Surrogate-model predictions for possibly hypothetical materials:

1. SnGeS$_{3}$ (001) surface in No. 12: ML-r²SCAN+rVV10 azimuthally averaged tensile surface stress 0.11 N/m
2. BaPd$_{2}$Si$_{2}$ (111) surface in No. 63: ML-r2SCAN azimuthally averaged tensile surface stress 0.43 N/m
3. Y2S3 in R-3m, (0001) surface: ML-r²SCAN+rVV10 azimuthally averaged tensile surface stress 0.21 N/m
4. K$_{2}$Si$_{12}$H$_{12}$ (110) surface in No. 202: ML-r2SCAN azimuthally averaged tensile surface stress 0.17 N/m
5. C16H20N2 in P21/c, (100) surface: ML-r²SCAN+rVV10 azimuthally averaged tensile surface stress 0.08 N/m
6. ordered Hg$_{0.8}$Mg$_{0.2}$S (111) surface in No. 93: ML-r²SCAN+rVV10 azimuthally averaged tensile surface stress 0.14 N/m
7. YTaN in P4/nmm, (001) surface: ML-r2SCAN azimuthally averaged tensile surface stress 2.41 N/m
8. PdGa (011) surface in No. 62: ML-r2SCAN azimuthally averaged tensile surface stress 0.44 N/m